Estimated by a model fitted to DFT

| Formula | System | Theory | Remark | Result |
|---|---|---|---|---|
| corundum (Al2O3) | vanadium in an interstitial position paired with substitutional Nb on the Al site | ML-HSE06 | shallow levels aren't counted | E(2+/+) - E_VBM 4.26 eV |
| 4H-SiC | nearest-neighbor pair of platinum in place of one silicon atom and a F_C substitution | estimated HSE06 | - | binding energy associated with F_C(0) + Pt_Si(-2) → F_C–Pt_Si(-2) 3.16 eV |
| monoclinic HfO2 | C at a Hf site next to interstitial F | estimated HSE06 | - | neutral-state association energy 1.22 eV |